These calculated values have been blurred a little, so none is exact

1. baddeleyite-type HfO2, nearest-neighbor pair of a Cu interstitial and N in place of one O atom: approximate HSE06 (remark: the host may rearrange around N_O–Cu_i(-2)) binding energy when E_F lies at the conduction band's bottom -0.12 eV